Estimates for ideal, clean interfaces

surrogate r²SCAN+rVV10 predicts that a LaSn3(111)/LaOF(101) junction (remark: this method failed a lab check: work of separation) has a W_sep of 0.77 J/m^2.
surrogate r²SCAN+rVV10 gives HfSi(210) with a Cu(111) overlayer (remark: this method has passed no lab check, and failed one on pairs that react) a W_sep of 2.98 J/m^2.
surrogate r²SCAN+rVV10 gives a PtIn2(110)/MgSc2S4(110) junction (remark: this method failed a lab check: work of separation) a W_sep of 0.77 J/m^2.
surrogate r²SCAN+rVV10 gives a NdSb(100)/hexagonal BN(0001) junction (remark: this method failed a lab check: work of separation) a W_sep of 0.26 J/m^2.
surrogate r²SCAN+rVV10 predicts that a MgAu(110)/CoSi2(111) junction has a W_sep of 2.17 J/m^2.
surrogate r²SCAN+rVV10 predicts that a BaNb4O6(100)/Ag5SbS4(010) junction (remark: this method failed a lab check: work of separation) has a W_sep of 1.74 J/m^2.
surrogate r²SCAN+rVV10 gives a Mg(10-10)/Hf2Ge(112) junction a W_sep of 2.39 J/m^2.
surrogate r²SCAN+rVV10 gives a La2O2S(0001)/PbBr2(100) junction a W_sep of 0.31 J/m^2.
surrogate r²SCAN+rVV10 predicts that La2O3(0001) with a TiN(001) overlayer (remark: this method failed a lab check: a work of adhesion's change between two substrates) has a W_sep of 1.02 J/m^2.
surrogate r²SCAN+rVV10 predicts that a LaSb(100)/BiAlO3(11-20) junction (remark: this method failed a lab check: work of separation) has a W_sep of 1.44 J/m^2.
surrogate r²SCAN+rVV10 gives a CoSn2(101)/tetragonal YSi2(103) junction a W_sep of 1.34 J/m^2.
surrogate r²SCAN+rVV10 gives P63/mmc Sr(10-10) on Pm-3m Ni3Si(100) a W_sep of 2.48 J/m^2.
surrogate r²SCAN+rVV10 predicts that Im-3m Li(100) on Pm-3m HfRu(100) has a W_sep of 2.63 J/m^2.
surrogate r²SCAN+rVV10 gives HfGeO4(112) with a Ga(010) overlayer (remark: this method failed a lab check: a work of adhesion's change between two substrates) a W_sep of 1.37 J/m^2.
surrogate r²SCAN+rVV10 predicts that a WC(10-10)/Y5Ge3(0001) junction has a W_sep of 2.93 J/m^2.
surrogate r²SCAN+rVV10 gives an YSi(111)/MgMoO4(110) junction (remark: this method failed a lab check: work of separation) a W_sep of 0.81 J/m^2.
surrogate r²SCAN+rVV10 gives a Na(111)/Ir(111) junction a W_sep of 2.03 J/m^2.
surrogate r²SCAN+rVV10 gives a Co2AlSi2(0001)/tetragonal BaTiO3(100) junction (remark: this method failed a lab check: work of separation) a W_sep of 1.3 J/m^2.
surrogate r²SCAN+rVV10 gives a WS2(0001)/BiOI(001) junction a W_sep of 0.26 J/m^2.
surrogate r²SCAN+rVV10 gives Fm-3m LaBi(100) on F-43m CdTe(110) (remark: this method failed a lab check: work of separation) a W_sep of 0.51 J/m^2.
surrogate r²SCAN+rVV10 predicts that a PdHg(101)/Ti3AlC(110) junction has a W_sep of 3.41 J/m^2.
surrogate r²SCAN+rVV10 predicts that an YRh2(100)/NaCl(100) junction (remark: this method failed a lab check: work of separation) has a W_sep of 0.64 J/m^2.
surrogate r²SCAN+rVV10 gives a Nb2B3(010)/MgAl2Se4(0001) junction (remark: this method failed a lab check: work of separation) a W_sep of 1.13 J/m^2.
surrogate r²SCAN+rVV10 predicts that a Mo3Si(100)/InSe(0001) [P6_3/mmc] junction (remark: this method failed a lab check: work of separation) has a W_sep of 1.81 J/m^2.